Estimates for ideal, clean interfaces

* tetragonal FePd(001)/rock-salt KF(100): ML-estimated r²SCAN+rVV10 (remark: this method failed a lab check: work of separation) work of separation (WoS) 0.96 J m-2
* hexagonal WC(10-10)/trigonal TiS2(0001): ML-estimated r²SCAN+rVV10 (remark: this method failed a lab check: work of separation) work of separation (WoS) 0.61 J m-2
* P63/mcm Ta5N6(10-10) on Fm-3m Cu(100): ML-estimated r²SCAN+rVV10 work of separation (WoS) 3.62 J m-2
* Li(110) on Li2CO3(001) (zabuyelite structure): ML-estimated r²SCAN+rVV10 (remark: this method failed a lab check: a work of adhesion's change between two substrates) interfacial cleavage energy 0.59 J m-2
* hexagonal Co(10-10)/rhombohedral Y2C(0001): ML-estimated r²SCAN+rVV10 work of separation (WoS) 3.32 J m-2
* hexagonal Ti2AlC(0001)/C15 MgCu2(100): ML-estimated r²SCAN+rVV10 work of separation (WoS) 3.38 J m-2
* Sb(0001) on Y2SiO5(001) (X2 oxyorthosilicate structure): ML-estimated r²SCAN+rVV10 (remark: this method failed a lab check: a work of adhesion's change between two substrates) interfacial cleavage energy 0.39 J m-2
* Cmcm BaPd(111) on P6/mmm YB2(10-11): ML-estimated r²SCAN+rVV10 work of separation (WoS) 1.64 J m-2
* palmierite-type Ba3P2O8(0001)/trigonal MgI2(0001): ML-estimated r²SCAN+rVV10 work of separation (WoS) 0.22 J m-2
* Y(0001) on ZnTiO3(0001) (ilmenite structure): ML-estimated r²SCAN+rVV10 (remark: this method failed a lab check: a work of adhesion's change between two substrates) interfacial cleavage energy 2.78 J m-2
* cubic BaNbO3(100)/chalcopyrite MgGeAs2(100): ML-estimated r²SCAN+rVV10 (remark: this method failed a lab check: work of separation) work of separation (WoS) 1.65 J m-2
* fcc Cu(110)/cubic ZrO2(111): ML-estimated r²SCAN+rVV10 (remark: this method failed a lab check: work of separation) work of separation (WoS) 1.08 J m-2
* I41/a SrMoO4(101) on I4/mmm Ca4As2O(101): ML-estimated r²SCAN+rVV10 work of separation (WoS) 0.8 J m-2
* orthorhombic SrSnO3(010)/tetragonal Pb2ZrTiO6(110) [perovskite (100)]: ML-estimated r²SCAN+rVV10 work of separation (WoS) 2.82 J m-2
* cubic Ge(100)/kesterite Cu2ZnGeTe4(100): ML-estimated r²SCAN+rVV10 work of separation (WoS) 1.09 J m-2
* Re(0001) on ZrO2(111) (baddeleyite structure): ML-estimated r²SCAN+rVV10 (remark: this method failed a lab check: a work of adhesion's change between two substrates) interfacial cleavage energy 1.61 J m-2